Estimates, from a fitted model

ML-estimated lattice constant a [Nb₃Co₀.₀₈Ni₀.₉₂S₆ (P6₃22, no. 182)] = 5.83 Å

ML-estimated lattice constant a [Bi₂Ge₂Se₃O₂ (R3̄m, no. 166)] = 4.21 Å

ML-estimated lattice constant a [Sr₂Zn₂Sb₂O (P6₃/mmc, no. 194)] = 3.73 Å

ML-estimated lattice constant a [DyCdGe (P6/mmm, no. 191)] = 5.39 Å